Properties predicted by machine learning for possibly hypothetical materials (not simulated directly)

Na in Ta at 800 K
functional: ML-DFT-r2SCAN
free energy of segregation to grain boundaries: -1.00 eV

Mo alloyed with Nb (T = 900 K)
functional: ML-DFT-r2SCAN
free energy of segregation to grain boundaries: -0.11 eV

Ag alloyed with La (T = 550 K)
functional: ML-DFT-r2SCAN
free energy of segregation to grain boundaries: -0.94 eV

Pt alloyed with Mg (T = 650 K)
functional: ML-DFT-r2SCAN
free energy of segregation to grain boundaries: 0.04 eV

Mo alloyed with Ir (T = 900 K)
functional: ML-DFT-r2SCAN
free energy of segregation to grain boundaries: -1.23 eV

Al alloyed with Tc (T = 800 K)
functional: ML-DFT-r2SCAN
free energy of segregation to grain boundaries: -0.27 eV

Mo alloyed with Ir (T = 500 K)
functional: ML-DFT-r2SCAN
free energy of segregation to grain boundaries: -1.30 eV

P in Ni at 550 K
functional: ML-DFT-r2SCAN
free energy of segregation to grain boundaries: -1.05 eV

P solute in hcp Co at 600 K
functional: ML-DFT-r2SCAN
free energy of segregation to grain boundaries: -0.79 eV

Ba in Pt at 900 K
functional: ML-DFT-r2SCAN
free energy of segregation to grain boundaries: -1.90 eV

W alloyed with Cd (T = 600 K)
functional: ML-DFT-r2SCAN
free energy of segregation to grain boundaries: -1.45 eV

Cu alloyed with Mg (T = 600 K)
functional: ML-DFT-r2SCAN
free energy of segregation to grain boundaries: -0.46 eV

Ni alloyed with Zn (T = 900 K)
functional: ML-DFT-r2SCAN
free energy of segregation to grain boundaries: -0.17 eV

Sr in Cu at 450 K
functional: ML-DFT-r2SCAN
free energy of segregation to grain boundaries: -1.99 eV

Zn in Ni at 750 K
functional: ML-DFT-r2SCAN
free energy of segregation to grain boundaries: -0.17 eV

Ag alloyed with Hg (T = 700 K)
functional: ML-DFT-r2SCAN
free energy of segregation to grain boundaries: -0.13 eV